1. Ca3HfNb2V6N15 in R-3m: ML-DFT-r2SCAN formation energy per atom -1.21 eV per atom
2. DyGaTe3 in P-6m2, (11-22) surface: ML-DFT-r2SCAN (remark: 4f levels left out) valence band maximum below the vacuum level 5.36 eV
3. GaP/InxGa1−xP (x = 0.6875) heterojunction on Ge(110): ML-HSE06+SOC (remark: this method failed a lab check) conduction band offset (In0.6875Ga0.3125P relative to GaP) -0.10 eV
4. GaAs0.8125P0.1875/GaAs0.625P0.375 on Al0.0625Ga0.9375As(001): ML-HSE06+SOC (remark: this method failed a lab check) valence band offset (GaAs0.8125P0.1875 relative to GaAs0.625P0.375) 0.05 eV
5. Fe3Ni2Si3 in No. 193: ML-DFT-r2SCAN shear modulus of elasticity 83 GPa
6. AlNbO4 in No. 13, Al on the Nb site (AlNb): ML-DFT-HSE06 (remark: further charges may be stable) acceptor ionization energy (−1/0) 1.15 eV
7. MgPoF6 in No. 148: ML-DFT-HSE06 predicted electronic band gap 6.42 eV
8. CdTeMoSe3S2 in R-3, As on Se's site: ML-r2SCAN+rVV10 with HSE06 band edges (remark: further charges may be stable) acceptor ionization energy (−1/0) 0.30 eV
9. stack with a mixed oxide of magnesium (75%) and yttrium (25%) between amorphous SiO2 and amorphous HfO2: ML-DFT-r2SCAN (remark: a learned potential made the glass; this method failed a lab check; the HfO2 is largely crystalline) ΔV_T -0.366 V
10. Th3As2N2 in No. 12, (201) surface plane, from the bulk band edges: ML-DFT-r2SCAN valence band maximum below the vacuum level 4.11 eV
11. Ti5MoOs2 in No. 152, (10-11) surface plane: ML-DFT-r2SCAN electron work function 3.68 eV
12. crystalline AuNb on amorphous Al2O3: ML-DFT-r2SCAN (remark: a learned potential made the glass; this method failed a lab check) metal gate effective work function 4.33 eV